These calculated values have been blurred a little, so none is exact

1. diamond cubic Si, B on Si's site next to interstitial Cr: approximate HSE06 complex binding energy for total charge 0 0.76 eV